Surrogate-model predictions for materials that may not exist

Within ML-r2SCAN, triclinic Ga<sub>2</sub>MnSe<sub>3</sub>S (P1) (remark: without LO-TO splitting) is found to have an ω<sub>max</sub>(Γ) of 320 cm^-1.

Within ML-HSE06+SOC, the InAlP (In content 62.5%)/GaAsP (P content 62.5%) interface on a (001) GaAs<sub>0.1875</sub>P<sub>0.8125</sub> substrate (remark: this method failed a lab check) is found to have a VBO (In<sub>0.625</sub>Al<sub>0.375</sub>P − GaAs<sub>0.375</sub>P<sub>0.625</sub>) of -0.22 eV.

Within ML-r2SCAN, amorphous Se26Ni38H36 at 2.530 g/cm³ (remark: a learned potential made the glass) is found to have an ε(0) of 15.0.

ZnO (0001)A/InSe (0001) (P6<sub>3</sub>/mmc) was studied in ML-r²SCAN+rVV10 with HSE06 band edges, where its VBO (ZnO − InSe) equals -1.53 eV.

tetragonal CuTl<sub>2</sub>Br<sub>4</sub> (P4/mmm) was studied in ML-r²SCAN+U+rVV10, where its incompressibility equals 19.6 GPa.

amorphous Sb97Sn3 oxide was studied in ML-r²SCAN+rVV10 (remark: a learned potential made the glass), where its E<sub>form</sub> equals -1.43 eV/atom.

Within ML-r²SCAN with HSE06 band edges, the point defect Si<sub>Ge</sub> in tetragonal GeSiO<sub>4</sub> (I-4) (in the growth that favours it most) (remark: further charges may be stable) is found to have a ΔH<sub>f</sub> (E<sub>F</sub> = E<sub>VBM</sub> + E<sub>g</sub>/2) of -0.03 eV.

Within ML-HSE06, monoclinic AlKRb<sub>2</sub>O<sub>3</sub> (C2/m) is found to have a predicted VBM–CBM gap of 4.29 eV.

Within ML-r²SCAN+rVV10, a (3 2 -2)-oriented surface of triclinic Cu<sub>4</sub>NbTaO<sub>6</sub> (P1) is found to have a work function φ of 4.53 eV.

Within ML-r2SCAN, a (1 3 0)-oriented surface of orthorhombic AgRbGeS<sub>4</sub> (Cmcm) is found to have a VBM depth below vacuum of 5.02 eV.

Within ML-r2SCAN, amorphous Al46Y26S18Sc10 oxide (remark: a learned potential made the glass) is found to have a predicted electronic band gap taking tail states into account of 4.38 eV.

orthorhombic Dy<sub>8</sub>TeSe<sub>4</sub>S<sub>7</sub> (Pmm2) was studied in ML-HSE06+D3 (remark: 4f levels left out), where its predicted VBM–CBM gap equals 1.64 eV.